Learned estimates of DFT results for materials that may not exist (not calculations):

When YCdBiF8 (P-3, No. 147) is calculated with ML-r2SCAN shifted to the HSE06 gap, the refractive index at 589 nm (across c) is 1.61.
We ran ML-r2SCAN shifted to the HSE06 gap + spin-orbit coupling on Hf2Pd2InBi (I-42d, No. 122) and found that its refractive index at 589 nm (across c) is 4.88.
When BeAl2GeN4 (I-42m, No. 121) is calculated with ML-r2SCAN shifted to the HSE06 gap, the refractive index at 589 nm (across c) is 2.10.
We ran ML-r2SCAN shifted to the HSE06 gap on RbIF2 (P63/mmc) and found that its refractive index at 589 nm (across c) is 1.52.
We ran ML-r2SCAN shifted to the HSE06 gap + spin-orbit coupling on AgBiSe2 (R-3m, No. 166) and found that its refractive index at 589 nm (across c) is 5.48.
When Rb2EuMgSb2 (P-4m2, No. 115) is calculated with ML-r2SCAN+rVV10 shifted to the HSE06 gap, the refractive index at 589 nm (across c) is 2.74.
We ran ML-r2SCAN shifted to the HSE06 gap + spin-orbit coupling on K5Mg9ScAs6Ir2 (R3, No. 146) and found that its refractive index at 589 nm (across c) is 3.14.
When K4TiCuMo4W2O22 (P-3, No. 147) is calculated with ML-r2SCAN+U shifted to the HSE06 gap, the refractive index at 589 nm (across c) is 2.15.
When Mg3Sc2O5F2 (I4/mmm, No. 139) is calculated with ML-r2SCAN shifted to the HSE06 gap, the refractive index at 589 nm (across c) is 1.76.
We ran ML-r2SCAN shifted to the HSE06 gap + spin-orbit coupling on AgIF2 (P-3m1) and found that its refractive index at 589 nm (across c) is 2.00.
When CdTiO3 (R-3, No. 148) is calculated with ML-r2SCAN+U shifted to the HSE06 gap, the refractive index at 589 nm (across c) is 2.27.
When C2SF6 (P4122) is calculated with ML-r2SCAN shifted to the HSE06 gap + spin-orbit coupling, the refractive index at 589 nm (across c) is 1.55.
We ran ML-r2SCAN shifted to the HSE06 gap on TlAg2AsO4 (I-42m, No. 121) and found that its refractive index at 589 nm (across c) is 2.19.
We ran ML-r2SCAN+U shifted to the HSE06 gap on Cs4MnF6 (R-3c, No. 167) and found that its refractive index at 589 nm (across c) is 1.52.
We ran ML-r2SCAN+rVV10 shifted to the HSE06 gap on RbLi2BiCl6 (R3, No. 146) and found that its refractive index at 589 nm (across c) is 1.89.
We ran ML-r2SCAN+rVV10 shifted to the HSE06 gap on Cs3TlZn4Cd2S8 (R-3, No. 148) and found that its refractive index at 589 nm (across c) is 2.35.